Estimated by a model fitted to DFT

## low quartz (SiO2), lithium–nitrogen complex (Li_{Si}–N_{O})
surrogate HSE06 results
remark: shallow levels aren't counted
transition level ε(2+/+) measured from the VBM: 1.61 eV

## monoclinic ZrO2, iron–germanium complex (Fe_{Zr}–Ge_{Zr})
surrogate HSE06 results
remark: shallow levels aren't counted
transition level ε(0/−) measured from the VBM: 1.33 eV

## anatase TiO2 (I41/amd), Be on Ti's site next to Mg on Ti's site
ML-estimated HSE06 results
remark: shallow levels aren't counted
transition level ε(+/0) measured from the VBM: 0.8 eV

## monoclinic HfO2 (No. 14), silicon–tellurium complex (Si_{Hf}–Te_{O})
ML-HSE06 results
E_bind (positive = bound) for Si_{Hf}^2- + Te_{O}^0 ⇌ (Si_{Hf}–Te_{O})^2-: 1.64 eV

## zinc-blende SiGe (F-43m), Lu on Ge's site next to interstitial O, an ordered alloy
ML-HSE06 results
E_bind (positive = bound) for neutral defects: 0.74 eV

## InGaZnO4 (indium gallium zinc oxide) (No. 10), iron–hydrogen complex (Fe_{In}–H_{i}), ordered mixed crystal
estimated HSE06 results
E_bind (positive = bound) for Fe_{In}^0 + H_{i}^+ ⇌ (Fe_{In}–H_{i})^+: 0.11 eV

## 4H-SiC, vacancy–nickel complex (v_{C}–Ni_{i})
ML-estimated HSE06 results
E_bind (positive = bound) for v_{C}^2- + Ni_{i}^0 ⇌ (v_{C}–Ni_{i})^2-: 2.56 eV

## wurtzite AlN, manganese–nickel complex (Mn_{Al}–Ni_{i})
ML-HSE06 results
E_bind (positive = bound) for Mn_{Al}^+ + Ni_{i}^+ ⇌ (Mn_{Al}–Ni_{i})^2+: 0.43 eV

## cubic BAs (No. 216), indium–lutetium complex (In_{B}–Lu_{B})
surrogate HSE06 results
E_bind (positive = bound) for In_{B}^0 + Lu_{B}^0 ⇌ (In_{B}–Lu_{B})^0: -0.08 eV

## zinc-blende GaAs (No. 216), boron–strontium complex (B_{Ga}–Sr_{Ga})
ML-HSE06 results
remark: shallow levels aren't counted
transition level ε(0/−) measured from the VBM: 0.23 eV

## rhombohedral LaAlO3, lithium–vacancy complex (Li_{Al}–v_{La})
surrogate HSE06 results
E_bind (positive = bound) for Li_{Al}^- + v_{La}^3- ⇌ (Li_{Al}–v_{La})^4-: -0.07 eV

## rock-salt MgO, scandium–copper complex (Sc_{Mg}–Cu_{i})
ML-HSE06 results
E_bind (positive = bound) for Sc_{Mg}^+ + Cu_{i}^2+ ⇌ (Sc_{Mg}–Cu_{i})^3+: -0.87 eV